Q: What does ML-r2SCAN shifted to the HSE06 gap give for monoclinic Rb$_{2}$Al$_{2}$SnO$_{6}$ [C2/m]?
A: The long-wavelength index of refraction is 1.70.

Task: estimate the ML-r²SCAN result for rhombohedral Sc$_{4}$RuCu$_{2}$Sn [R$\bar{3}$m].
Answer: root-mean-square Fermi velocity 3.76 ×10⁵ m/s

Task: estimate the ML-r2SCAN with HSE06's shift result for amorphous Hf80Al12Mo8 oxynitride with 18% N (remark: a learned potential made the glass; this method failed a lab check).
Answer: n(633 nm) 2.210

Q: What does ML-r²SCAN give for tetragonal YHf$_{3}$Rh$_{5}$Au$_{3}$ [I4/mmm]?
A: The absorption cross section per unit volume of a small sphere in water from 400 to 700 nm is 12.9 μm²/μm³.